formula; symmetry; theory; ρ_0λ product [×10⁻¹⁶ Ω m²]
Ti5ScC6; C2/m; ML-r2SCAN meta-GGA; 15.8
tetragonal FeCo3Ga2; P4/mmm, no. 123; ML-r2SCAN meta-GGA; 14.9
triclinic La48Al7VNi16; P-1, no. 2; ML-r2SCAN meta-GGA; 41.5
cubic Y7Zn; Fm-3m, no. 225; ML-r2SCAN meta-GGA; 28.7
rhombohedral InCu3Se3; R-3, no. 148; ML-r2SCAN meta-GGA; 40.9
trigonal Mn6Zn9Co; P31m, no. 157; ML-r2SCAN meta-GGA; 21.2
orthorhombic BaCuZn2S4; Cmcm, no. 63; ML-r2SCAN meta-GGA; 43.6
orthorhombic BaPd4P2; Cmmm, no. 65; ML-r2SCAN meta-GGA; 14.7
cubic Ti6Th2N; Fm-3m, no. 225; ML-r2SCAN meta-GGA; 15.6
Ba6RhInAu2; R3; ML-r2SCAN meta-GGA; 65
orthorhombic ordered Nb5Si1.75Ge0.25Ni; Pma2, no. 28; ML-r2SCAN meta-GGA; 26.4
LaCu3; Pmmn; ML-r2SCAN meta-GGA; 16.0